Machine-learning estimates, not calculations

[surrogate r2SCAN+rVV10] YPO4 (100) (zircon type) with a Mg (0001) overlayer (remark: this method failed a lab check: a work of adhesion's change between two substrates): work of separation = 0.7 J/m²
[surrogate r2SCAN+rVV10] CaMg2N2 (0001) with a CaSe (100) overlayer: work of separation = 0.62 J/m²
[surrogate r2SCAN+rVV10] BaMoO4 (001) with an IrP3 (100) overlayer: work of separation = 0.57 J/m²
[surrogate r2SCAN+rVV10] MgGeAs2 (110) with an Ag2ZnSiO4 (010) overlayer: work of separation = 1.06 J/m²
[surrogate r2SCAN+rVV10] R-3 MgPdF6(0001) on R-3c CaCO3(10-14): work of separation = 0.71 J/m²
[surrogate r2SCAN+rVV10] Cr (110) with a Ta5B6 (010) overlayer: work of separation = 5.53 J/m²
[surrogate r2SCAN+rVV10] P-4m2 Si3Ge(210) [diamond structure (310)] on Pnnm FeP2(101): work of separation = 2.32 J/m²
[surrogate r2SCAN+rVV10] Sb2TeSe2 (0001) with an Ir4Si5 (001) overlayer (remark: this method failed a lab check: work of separation): work of separation = 0.81 J/m²
[surrogate r2SCAN+rVV10] Pt2Ge3 (201) with a RhTe (10-10) overlayer: work of separation = 1.47 J/m²
[surrogate r2SCAN+rVV10] TmTl (111) with a Cr3Si (110) overlayer: work of separation = 3.24 J/m²
[surrogate r2SCAN+rVV10] Pmmn Cu3Sn(100) on P63/mmc MoTe2(0001) (remark: this method failed a lab check: work of separation): work of separation = 0.5 J/m²
[surrogate r2SCAN+rVV10] RuO2 (110) with a HgPo (100) overlayer: work of separation = 1.32 J/m²
[surrogate r2SCAN+rVV10] Pd2B (010) with a Co2FeAl (110) overlayer: work of separation = 3.46 J/m²
[surrogate r2SCAN+rVV10] Cu (100) with a MoGe2 (001) overlayer: work of separation = 3 J/m²
[surrogate r2SCAN+rVV10] Pmmn Cu3Al(001) on R-3m LiPb(11-20): work of separation = 1.72 J/m²
[surrogate r2SCAN+rVV10] Si2N2O (110) (sinoite type) with an AgMg (110) overlayer (remark: this method failed its lab check): work of separation = 1.9 J/m²